Calculated results with some random noise added

The interstitial C atom [-2] in HfO2 [P21/c] (monoclinic) was studied in approximate HSE06, where its energy barrier for diffusion (excluding formation) (within the (1 0 0) plane) equals 1.81 eV.
Within approximate HSE06, the Ga_Si-Zr_Si complex in α-quartz SiO2 is found to have a charge-conserving binding energy for Ga_Si(-1) + Zr_Si(0) → Ga_Si–Zr_Si(-1) of -0.35 eV.
Within approximate HSE06, a single Si atom replacing Ga and the In-on-Ga substitution on neighbouring sites in wurtzite GaN [P63mc] is found to have a E_B (neutral) of 0.05 eV.
Within approximate HSE06, Li on Al's site next to Li on Al's site in wurtzite AlN (remark: Li_Al–Li_Al can rearrange into a lower defect) is found to have a position of the -1/-2 level above the VBM of 2.05 eV.
Within approximate HSE06, the nearest-neighbour configuration of an empty Si lattice site and a single O interstitial in 4H-SiC (remark: v_Si–O_i(0) can rearrange into a lower defect; v_Si–O_i can rearrange into a lower defect) is found to have a position of the +1/0 level above the VBM of 0.95 eV.
Al migration by the vacancy mechanism in Y2O3 [Ia-3] (bixbyite, on Y's site, paired with a vacancy of Y, charge -3) was studied in approximate r2SCAN, where its migration barrier (in all three dimensions) equals 2.02 eV.
A strontium atom occupying a hafnium site beside carbon replacing an oxygen atom in HfZrO4 [Pc] (an ordered alloy) was studied in approximate HSE06, where its stabilization energy of the pair in C_O(-2) + Sr_Hf(-2) → C_O–Sr_Hf(-4) equals -1.21 eV.
The Mg_Ga substitutional defect and the C_O substitutional defect side by side in β-Ga2O3 [C2/m] was studied in approximate HSE06 (remark: the host may rearrange around C_O–Mg_Ga(+3)), where its ε(+3/+2) above the valence band maximum equals 2.47 eV.
Substitutional Ru on the Zr sublattice diffusing with a Zr vacancy in ZrN (rock-salt) was studied in approximate r2SCAN (remark: The lowest form has the vacancy as far from the guest as the definition allows, so they may repel, and be kept together only by the definition), where its diffusion barrier (in all three dimensions) equals 2.27 eV.
A complex of substitutional carbon on the silicon sublattice and a germanium atom occupying a silicon site in β-Si3N4 was studied in approximate HSE06, where its 0/-1 ionization level above the VBM equals 3.85 eV.
The N_O-V_O complex in α-quartz GeO2 [P3121] was studied in approximate HSE06 (remark: N_O–v_O(+1) has rearranged away from the named sites), where its binding energy at E_F = mid-gap equals 1.87 eV.
N_O bound to a nearest-neighbour O vacancy, q = -1 in MgO (rock-salt) was studied in approximate r2SCAN, where its energy barrier for diffusion (excluding formation) (in all three dimensions) equals 5.4 eV.